Note: every value here is a machine-learned estimate of the named method's result; none was calculated or measured. Some random noise has been added.

For a system consisting of a layer of Ag(111) on a substrate of InTaO$_4$(010) with 8.0e14 phosphorus atoms per square centimetre sandwiched between them (remark: this method failed a lab check: a work of adhesion's change between two substrates), the ML-predicted r²SCAN+rVV10 work of separation (relaxed, with the impurity staying on whichever surface gives the lower energy) is 0.90 J m⁻².
With exchange and correlation described by ML-predicted r²SCAN+rVV10, the interfacial work of separation (both surfaces relaxed, impurity retained by the one that binds it more strongly) for Al(111) on MgB-terminated MgB$_2$(10$\bar{1}$4) with an amount of oxygen equivalent to 0.38 ML between them (remark: this method has passed no lab check, and failed one on pairs that react) is 1.8 J m⁻².
Question: For the interface between Ni(111) and corundum-type Ga$_2$O$_3$(0001) containing hydrogen at an areal density of 10.9 nm^-2 (remark: this method failed a lab check: a work of adhesion's change between two substrates), what is the interfacial work of separation (both surfaces relaxed, impurity retained by the one that binds it more strongly) in ML-predicted r²SCAN+rVV10? Answer: about 1.1 J m⁻².
In the case of Sr(111) deposited over 7.4 atoms of oxygen per square nanometre on W$_2$B(101) (remark: this method has passed no lab check, and failed one on pairs that react), the relaxed interfacial work of separation from ML-predicted r²SCAN+rVV10 is about 1.5 J m⁻².
Here the work of adhesion (energy per area to part the interface into relaxed surfaces, leaving the impurity where the energy is lower) for TiN(001) on Ta-terminated Ta$_2$AlC(0001) with an amount of carbon equivalent to 0.14 ML where the two meet (remark: not checked against measurements) is given by ML-predicted r²SCAN as 1.8 J m⁻².
Our ML-predicted r²SCAN estimate of the relaxed film-substrate work of separation for Ag(111) on α-cristobalite-type SiO$_2$(001) with zirconium at a coverage of 0.40 ML between them (remark: not checked against measurements) is 1.6 J m⁻².
The table lists the ML-predicted r²SCAN relaxed adhesion energy (work per area to split the interface, minimized over which surface keeps the impurity) for an interface holding chlorine at an areal density of 6.0 nm^-2 between Au(111) and PdSi(111) (remark: not checked against measurements) as 0.1 J m⁻².
In the ML-predicted r²SCAN description of Bi(0001) in contact with YOF(0001) across an interface containing 2.7e14 atoms/cm² of carbon (remark: not checked against measurements), the work of separation is 0.1 J m⁻².
Question: For the interface between Cu(111) and TiN(001) containing chlorine at an areal density of 4.2 nm^-2 (remark: not checked against measurements), what is the relaxed work of separation (impurity left on the energetically preferred surface) in ML-predicted r²SCAN? Answer: 0.3 J m⁻².
For the relaxed interfacial work of separation for Cu(001) bonded to rock salt-type TaN(001) with oxygen at an areal density of 4.2 nm^-2 in between (remark: this method has passed no lab check, and failed one on pairs that react), the ML-predicted r²SCAN+rVV10 value is 1.5 J m⁻².
For the Au(111)/YVO$_4$(100) boundary decorated with 7.9 sulfur atoms per square nanometre (remark: not checked against measurements), ML-predicted r²SCAN gives the work of separation (relaxed separated slabs minus the joined interface, per unit area, with the impurity on its preferred side) as about 0.0 J m⁻².
In the case of Ti-terminated TiB$_2$(0001) coated with Al$_3$Sc(111), with 9.7 nitrogen atoms per square nanometre at the boundary (remark: not checked against measurements), the work of separation after relaxation from ML-predicted r²SCAN is 3.5 J m⁻².
Result for the In(101)/Mo-terminated Mo$_2$B(001) boundary decorated with 8.7e14 atoms/cm² of boron (remark: this method has passed no lab check, and failed one on pairs that react), ML-predicted r²SCAN+rVV10 level, work of separation (relaxed separated slabs minus the joined interface, per unit area, with the impurity on its preferred side): 1.6 J m⁻².
The entry for an overlayer of Al$_3$Sc(111) on IrO$_2$(110) with 11.7 atoms of manganese per square nanometre at the buried interface (remark: this method has passed no lab check, and failed one on pairs that react) records the ML-predicted r²SCAN+rVV10 work of separation (relaxed, with the impurity staying on whichever surface gives the lower energy) as 3.95 J m⁻².
Within ML-predicted r²SCAN+rVV10, the relaxed work of separation (cost per unit area of detaching the film, with the impurity on the more favourable face) for the interface between Ir(111) and SrF$_2$(110) containing boron at 8.5 atoms per nm² (remark: this method failed a lab check: a work of adhesion's change between two substrates) comes to about 1.39 J m⁻².
[ML-predicted r²SCAN] The relaxed interfacial work of separation for the Cu(111)/RhSi(001) boundary decorated with 6.9e14 nitrogen atoms per square centimetre (remark: not checked against measurements) is 1.41 J m⁻².
For Cr(110) bonded to NiGe(011) with 1.3e15 atoms/cm² of fluorine in between (remark: not checked against measurements), the relaxed separation work (lower of the values for leaving the impurity on the film or on the substrate) expected from ML-predicted r²SCAN is about 0.0 J m⁻².
